Rough figures, taken from calculations and perturbed at random

Calculations on the Mg-H pair (Mg_Al–H_i) in alpha-alumina with approximate HSE06 hybrid DFT yield a (0/2−) charge transition level above the VBM of 5.49 eV.
With approximate HSE06 hybrid DFT, we obtain for the F-N pair (F_O–N_O) in o-hafnium oxide (Pca2_1, orthorhombic) a (2+/+) charge transition level above the VBM of 1.18 eV.
With approximate HSE06 hybrid DFT, we obtain for the Bi-F pair (Bi_Ge–F_i) in germanium a pair binding energy (Bi_Ge^+ + F_i^- -> (Bi_Ge-F_i)^0, positive means attraction) of 0.35 eV.
With approximate HSE06 hybrid DFT, we obtain for the S-Sn pair (S_C–Sn_C) in carbon (Fd-3m, cubic) a pair binding energy (S_C^2+ + Sn_C^0 -> (S_C-Sn_C)^2+, positive means attraction) of -0.68 eV.